crystal, symmetry, case, functional, remark, result
"Ga₀.₁₂₅In₀.₈₇₅As/In₀.₂₅Al₀.₇₅As₀.₁₈₇₅Sb₀.₈₁₂₅ interface, pseudomorphic on AlAs₀.₆₈₇₅Sb₀.₃₁₂₅(001)", -, -, ML-HSE06 with spin–orbit coupling, this method failed a lab check, CBM of In₀.₂₅Al₀.₇₅As₀.₁₈₇₅Sb₀.₈₁₂₅ relative to In₀.₈₇₅Ga₀.₁₂₅As 0.96 eV
Ag₂MgSiS₄, I-42m, -, ML-DFT-r2SCAN, -, formation energy from the elements -0.77 eV per atom
(22-43) KPa₃P₄ surface, R-3m, -, ML-DFT-r2SCAN, -, specific surface energy 0.87 J m-2
amorphous Hf33Ta29Se22La16 oxide, -, -, ML-r²SCAN+rVV10, a learned potential made the glass, elastic modulus 86 GPa
Y₂SiO₅(−111) (X2 oxyorthosilicate type) with a Na(110) overlayer, -, -, ML-r²SCAN+rVV10 with HSE06 band edges, -, φBn 1.71 eV
"PbTiO₃/Pb₀.₅Sr₀.₅TiO₃ interface, pseudomorphic on Sr₀.₅Pb₀.₅TiO₃(001)", -, -, an ML model of a dielectric-dependent hybrid with spin–orbit coupling, this method failed a lab check, VBM of PbTiO₃ relative to Sr₀.₅Pb₀.₅TiO₃ 0.02 eV
La3Zr8Al21Zn6Ga10Ag6, P4/mmm, (103) surface, ML-DFT-r2SCAN, -, specific surface energy 1.24 J m-2
AgZn₂GaTe₄, I-42m, -, ML-r²SCAN+rVV10, -, G 21.2 GPa
Ca3SeS2, P-3m1, N on Se's site, ML-DFT-HSE06, further charges may be stable, charge-state transition level (-1/0) referenced to the VBM 1.21 eV
(001) Cs₃CS₃ surface, P2₁/c, -, ML-r²SCAN+rVV10, -, specific surface energy 0.27 J m-2
HfTaGe, I4/mmm, "Ta and Hf on each other's sites, charge: 0", ML-DFT-r2SCAN, -, formation energy of a close antisite pair 0.74 eV
largely disordered CaZr on a-ZrO₂, -, -, ML-DFT-r2SCAN, a learned potential made the glass, work per unit area to separate the interface without relaxation 4.29 J m-2